Rough figures, taken from calculations and perturbed at random.

With the approximate HSE06 hybrid DFT functional, the migration energy barrier Em parallel to the (0 0 1) plane for Mn_i migration in wurtzite AlN (P6_3mc, no. 186, 2+ charge state, unpaired electrons: 5) works out to 1.44 eV.
Density functional theory with approximate r2SCAN meta-GGA puts the migration energy barrier Em parallel to the (0 0 1) plane for Mn_i migration in hexagonal La2O3 (P-3m1, no. 164, 2+ charge state, unpaired electrons: 5) (remark: The lowest form's or the saddle's largest moves, in the smaller cell and then in HSE06, add up to over 0.8 Å, so HSE06's value is less sure) at 0.5 eV.
Result for interstitial vanadium diffusion in zinc-blende GaP (F-43m, no. 216, neutral charge state, unpaired electrons: 5), approximate HSE06 hybrid DFT level, barrier to long-range migration in three dimensions: 1.15 eV.
The migration energy barrier Em parallel to the (0 0 1) plane that approximate r2SCAN meta-GGA assigns to V_Si-mediated Al_Si diffusion in 4H-SiC (P6_3mc, no. 186, 2- charge state, unpaired electrons: 3) (remark: The lowest form has the vacancy as far from the guest as the definition allows, so they may repel, and be kept together only by the definition; If the spin changes on the way, to 1 unpaired electrons, the barrier in r2SCAN could be as low as 3.64 eV) is 4.01 eV.
Approximate r2SCAN meta-GGA | Cl_i migration in corundum Al2O3 (R-3c, no. 167, 1- charge state) (remark: In r2SCAN a form with the displaced host atom further from the guest, or the host further rearranged, lies up to 0.2 eV below the lowest compact form; The r2SCAN search in 270 sites also met a path whose top is at only about 0.8 eV) | barrier to long-range migration in three dimensions | about 1.43 eV
For Hf_i migration in rutile SnO2 (P4_2/mnm, no. 136, 4+ charge state), approximate HSE06 hybrid DFT gives the migration barrier along [0 0 1] as 1.08 eV.
Going by approximate HSE06 hybrid DFT, the barrier to long-range migration in three dimensions for Sb migration by the interstitial mechanism in TiO2 (I41/amd, anatase, charge +5) (remark: In r2SCAN a form with the displaced host atom further from the guest, or the host further rearranged, lies up to 0.4 eV below the lowest compact form) should be 2.17 eV.
The entry for V_Y-mediated Fe_Y diffusion in bixbyite Y2O3 (Ia-3, no. 206, 3- charge state, unpaired electrons: 5) records the approximate r2SCAN meta-GGA barrier to long-range migration in three dimensions as 2.0 eV.
System: Zn migration by the vacancy mechanism in TaC (Fm-3m, rock-salt, on Ta's site, paired with a vacancy of Ta) (remark: The lowest form has the vacancy as far from the guest as the definition allows, so they may repel, and be kept together only by the definition); functional: approximate r2SCAN meta-GGA; barrier to long-range migration in three dimensions: 4.74 eV.
Our approximate HSE06 hybrid DFT estimate of the barrier to long-range migration in three dimensions for V_Sc-mediated Fe_Sc diffusion in bixbyite Sc2O3 (Ia-3, no. 206, 3- charge state, unpaired electrons: 5) is about 2.57 eV.
